- tetragonal Pd₇Y₃As₄ in P4/m, #83: ML-DFT-r2SCAN estimated energy band gap 0.00 eV